Approximate values from a learned model for possibly hypothetical materials (not calculations)

ML-r2SCAN+rVV10 and HSE06 run on Eu4I6O (space group P6_3mc) finished: refractive index anisotropy (Δn) = 0.020
ML-DFT-r2SCAN run on SrGa2Cu2WO9 (space group Cc) finished: refractive index anisotropy (Δn) = 0.114
ML-DFT-HSE06 run on Ca3CoGaO6 (space group P-1) finished: refractive index anisotropy (Δn) = 0.168
ML-DFT-HSE06 run on CrLuO4Sr (space group I4mm) finished: refractive index anisotropy (Δn) = 0.030
ML-DFT-HSE06 run on AgLi2(OH)3 (space group P21/m) finished: refractive index anisotropy (Δn) = 0.047
ML-DFT-r2SCAN run on BaY6Ge7O24 (space group P21/m) finished: refractive index anisotropy (Δn) = 0.026
ML-DFT-r2SCAN run on CaHf(AlO3)2 (space group R-3) finished: refractive index anisotropy (Δn) = 0.106
ML-DFT-HSE06 run on LiTe2Y (space group R-3m) finished: refractive index anisotropy (Δn) = 0.228
ML-r2SCANh, of the electrons alone, at long wavelengths run on AsScSe3 (space group Pna2_1) finished: refractive index anisotropy (Δn) = 0.345
ML-DFT-HSE06 run on Na4O2S2Ti (space group R-3) finished: refractive index anisotropy (Δn) = 0.091
ML-r2SCAN+U and HSE06 run on BaCCoF2O3 (space group P6_3) finished: refractive index anisotropy (Δn) = 0.118
ML-r2SCAN+U and HSE06 run on Co2S6Sc (space group P-1) finished: refractive index anisotropy (Δn) = 0.490
ML-DFT-HSE06 run on CuPdTeO6 (space group P312) finished: refractive index anisotropy (Δn) = 0.323
ML-HSE06, of the electrons alone, at long wavelengths run on GaO6Y3 (space group Ia-3) finished: refractive index anisotropy (Δn) = 0.000
ML-DFT-r2SCAN run on MgO6Si2Sr (space group C2/c) finished: refractive index anisotropy (Δn) = 0.032
ML-r2SCAN, of the electrons alone, at long wavelengths run on double perovskite Ba2NaO6Re finished: refractive index anisotropy (Δn) = 0.005